Properties predicted by machine learning for possibly hypothetical materials (not calculations)

Calculations on Ti2CN (P4/nmm) with ML-r²SCAN (remark: without LO-TO splitting) yield a highest zone-center phonon frequency of 719 cm-1.

Calculations on rubidium tetraiodozincate (Pnma) with ML-r²SCAN+rVV10 (remark: without LO-TO splitting) yield a highest zone-center phonon frequency of 186 cm-1.

With ML-r²SCANh, we obtain for YTa3N6 (P21212) (remark: without LO-TO splitting) a highest zone-center phonon frequency of 890 cm-1.

With ML-r²SCAN+U, we obtain for CuGeMoO6 (P42nm) (remark: without LO-TO splitting) a highest zone-center phonon frequency of 851 cm-1.

With ML-r²SCAN+rVV10, we obtain for ordered Cs0.75K2.25VTe4 (P-43m) (remark: without LO-TO splitting) a highest zone-center phonon frequency of 296 cm-1.

With ML-r²SCAN, we obtain for YRhB4 (Pbam) (remark: without LO-TO splitting) a highest zone-center phonon frequency of 907 cm-1.

With ML-r²SCAN+U, we obtain for LiMg5Mn2Ni7O4 (C2/c) (remark: without LO-TO splitting) a highest zone-center phonon frequency of 566 cm-1.

Calculations on Zr6ScAgI2O11 (P-1) with ML-r²SCAN (remark: without LO-TO splitting) yield a highest zone-center phonon frequency of 663 cm-1.